These calculated values have been blurred a little, so none is exact

With approximate HSE, we obtain for an O self-interstitial adjacent to a Si-on-Hf substitution in monoclinic HfO2 [P21/c, no. 14] a transition level above valence band (+1/0) of 1.43 eV.